Surrogate-model predictions

* Be(0001) on Sr-ended SrHfO3(010) (orthorhombic perovskite structure): estimated r2SCAN+rVV10 (remark: this method failed a lab check: a work of adhesion's change between two substrates) interfacial work of separation 1.01 J/m²
* Na(100)/CrO2(100): estimated r2SCAN+rVV10 interfacial work of separation 2.13 J/m²
* tetragonal GeO2(110)/KTaO3(110): estimated r2SCAN+rVV10 interfacial work of separation 0.61 J/m²
* CaTi2O4(001)/IrO2(100): estimated r2SCAN+rVV10 interfacial work of separation 3.17 J/m²
* Rb2Se(111)/ZnO(0001)A: estimated r2SCAN+rVV10 interfacial work of separation 0.66 J/m²
* V3Sb(100)/Cs2P3(001): estimated r2SCAN+rVV10 (remark: this method failed a lab check: work of separation) interfacial work of separation 0.99 J/m²
* P4/mmm FePt(100) on P-3m1 Ge2Sb2Te5(0001): estimated r2SCAN+rVV10 (remark: this method failed a lab check: work of separation) interfacial work of separation 1.58 J/m²
* P4/mmm FePt(001) on F-43m ZnSe(100): estimated r2SCAN+rVV10 (remark: this method failed a lab check: work of separation) interfacial work of separation 1.86 J/m²
* GaP(100)/TmN(100): estimated r2SCAN+rVV10 interfacial work of separation 1.31 J/m²
* Mo3Ge(100)/Li2Se(111): estimated r2SCAN+rVV10 (remark: this method failed a lab check: work of separation) interfacial work of separation 1.04 J/m²
* PdSb2(100)/LaCd(100): estimated r2SCAN+rVV10 interfacial work of separation 2.24 J/m²
* SrF2(110)/Sb2Se3(100): estimated r2SCAN+rVV10 interfacial work of separation 0.24 J/m²
* Ce(001) coating on Li2O(110) (antifluorite type): estimated r2SCAN+rVV10 (remark: this method failed a lab check: a work of adhesion's change between two substrates) interfacial work of separation 1.16 J/m²
* ScB2(10-11)/KLaTe2(01-12): estimated r2SCAN+rVV10 (remark: this method failed a lab check: work of separation) interfacial work of separation 0.86 J/m²
* NdZn(110)/RuO2(100): estimated r2SCAN+rVV10 interfacial work of separation 4.15 J/m²
* Nb2GaC(0001)/cubic GaN(111)A: estimated r2SCAN+rVV10 (remark: this method failed a lab check: work of separation) interfacial work of separation 5.09 J/m²
* Mg(0001) coating on TiO2(110) (brookite structure): estimated r2SCAN+rVV10 (remark: this method failed a lab check: a work of adhesion's change between two substrates) interfacial work of separation 1.45 J/m²
* CuAu(101) coating on ZrSi(111) (FeB type): estimated r2SCAN+rVV10 (remark: this method has passed no lab check, and failed one on pairs that react) interfacial work of separation 2.57 J/m²
* CaSe(100)/BiSe2(100): estimated r2SCAN+rVV10 interfacial work of separation 0.51 J/m²
* Mg(10-11)/PrMg2(100): estimated r2SCAN+rVV10 interfacial work of separation 1.63 J/m²
* InTe(110)/NbGa3(101): estimated r2SCAN+rVV10 interfacial work of separation 1.54 J/m²
* CuBS2(110)/CaBr2(100): estimated r2SCAN+rVV10 interfacial work of separation 0.28 J/m²
* SrSn(111)/Hf2Ge(101): estimated r2SCAN+rVV10 interfacial work of separation 1.59 J/m²
* Ti5Te4(110)/BaAg2(011): estimated r2SCAN+rVV10 interfacial work of separation 0.74 J/m²
* P42/nmc HfO2(100) on Pm-3m ScF3(110): estimated r2SCAN+rVV10 interfacial work of separation 1.47 J/m²
* WN(10-10)/RbTbS2(10-11): estimated r2SCAN+rVV10 (remark: this method failed a lab check: work of separation) interfacial work of separation 0.32 J/m²
* cubic TaN(100)/LaGa2(10-11): estimated r2SCAN+rVV10 interfacial work of separation 1.73 J/m²
* Ba3V2O8(0001)/Rb2Te(111): estimated r2SCAN+rVV10 interfacial work of separation 0.7 J/m²
* Pnma NiGe(101) on P42/mnm TiO2(110): estimated r2SCAN+rVV10 (remark: this method failed a lab check: work of separation) interfacial work of separation 1.05 J/m²
* HgIn(10-14)/PdAs2(100): estimated r2SCAN+rVV10 interfacial work of separation 1.38 J/m²
* Ti5Si3(10-10)/ferroelectric orthorhombic HfO2(100): estimated r2SCAN+rVV10 (remark: this method failed a lab check: work of separation) interfacial work of separation 2.48 J/m²
* Cmcm TiSi2(010) on Fm-3m BaTe(100): estimated r2SCAN+rVV10 (remark: this method failed a lab check: work of separation) interfacial work of separation 0.97 J/m²